Machine-learning estimates for real and hypothetical materials

Ag₂ZnF₈ (space group P4/mcc, No. 124)
functional: ML-r2SCAN meta-GGA
incompressibility: 45 GPa

AgBi (space group P6₃/mmc, No. 194)
functional: ML-DFT-LDA
incompressibility: 83 GPa